Estimated by a model fitted to DFT

According to ML-estimated r2SCAN+rVV10, R32 Ni3Se2(01-12) on I-42d MgSiAs2(101) (remark: this method failed a lab check: work of separation) has a work of separation of 1.04 J/m2.
At the ML-estimated r2SCAN+rVV10 level, the rhombohedral KErS2(10-11)/orthorhombic lead bromide (101) interface shows a work of separation of 0.52 J/m2.
According to ML-estimated r2SCAN+rVV10, Pnma SrCaSi(100) on P-3m1 Ba5Ta4O15(0001) has a work of separation of 1.13 J/m2.
According to ML-estimated r2SCAN+rVV10, I4/mcm Cr5B3(001) on P42/n Zr3Ge(100) has a work of separation of 4.41 J/m2.
According to ML-estimated r2SCAN+rVV10, the cubic cobalt disilicide (110)/cubic palladium(110) interface has a work of separation of 4.18 J/m2.
According to ML-estimated r2SCAN+rVV10, the cubic HfMo2(100)/cubic aluminum phosphide (100) interface (remark: this method failed a lab check: work of separation) has a work of separation of 4.46 J/m2.
According to ML-estimated r2SCAN+rVV10, the cubic titanium carbide (100)/tetragonal zirconium silicate (110) interface (remark: this method failed a lab check: work of separation) has a work of separation of 0.91 J/m2.
According to ML-estimated r2SCAN+rVV10, cobalt aluminide (110) on FeB-structured titanium monosilicide (001) (remark: this method has passed no lab check, and failed one on pairs that react) has a work of separation of 3.09 J/m2.
At the ML-estimated r2SCAN+rVV10 level, the hexagonal ytterbium disilicide (10-11)/orthorhombic thallium fluoride (100) interface (remark: this method failed a lab check: work of separation) shows a work of separation of 0.41 J/m2.
At the ML-estimated r2SCAN+rVV10 level, the tetragonal V3B2(110)/cubic vanadium(110) interface shows a work of separation of 7.49 J/m2.
According to ML-estimated r2SCAN+rVV10, the tetragonal titanium aluminide (101)/hexagonal zirconium(10-11) interface has a work of separation of 3.47 J/m2.
According to ML-estimated r2SCAN+rVV10, the cubic TiW(100) [bcc (100)]/cubic ceria(110) interface (remark: this method failed a lab check: work of separation) has a work of separation of 2.94 J/m2.
According to ML-estimated r2SCAN+rVV10, the tetragonal Rb2CaH4(001)/cubic TiPtSn(100) interface has a work of separation of 0.83 J/m2.
At the ML-estimated r2SCAN+rVV10 level, the cubic ScPt3(111)/hexagonal dihafnium sulfide (0001) interface shows a work of separation of 4.78 J/m2.
According to ML-estimated r2SCAN+rVV10, P63/mmc Nb2GaC(0001) on P6/mmm AlB2(0001) has a work of separation of 6.86 J/m2.
At the ML-estimated r2SCAN+rVV10 level, the monoclinic molybdenum dioxide (10-1)/orthorhombic CaAg(111) interface shows a work of separation of 1.97 J/m2.
According to ML-estimated r2SCAN+rVV10, the cubic SiGe(110)/cubic SiC2N4(110) interface has a work of separation of 0.67 J/m2.
According to ML-estimated r2SCAN+rVV10, the cubic MgPd(100)/cubic silver chloride (110) interface (remark: this method failed a lab check: work of separation) has a work of separation of 1.76 J/m2.
At the ML-estimated r2SCAN+rVV10 level, the tetragonal Zr3Ge(100)/hexagonal LaCu2(10-11) interface shows a work of separation of 2.53 J/m2.
At the ML-estimated r2SCAN+rVV10 level, the cubic dititanium carbide (110)/hexagonal sodium peroxide (10-10) interface (remark: this method failed a lab check: work of separation) shows a work of separation of 3.31 J/m2.
At the ML-estimated r2SCAN+rVV10 level, the cubic AuZn(110)/tetragonal AlGaAs2(112) [zincblende (110)] interface (remark: this method failed a lab check: work of separation) shows a work of separation of 1.44 J/m2.
According to ML-estimated r2SCAN+rVV10, the cubic potassium nickel trifluoride (100)/orthorhombic Bi2TeO6(010) interface has a work of separation of 1.19 J/m2.
According to ML-estimated r2SCAN+rVV10, the orthorhombic niobium monoboride (001)/cubic zinc telluride (110) interface (remark: this method failed a lab check: work of separation) has a work of separation of 1.5 J/m2.
At the ML-estimated r2SCAN+rVV10 level, the tetragonal Pd4Se(100)/monoclinic InGa3N4(010) [wurtzite (11-20)] interface (remark: this method failed a lab check: work of separation) shows a work of separation of 2.59 J/m2.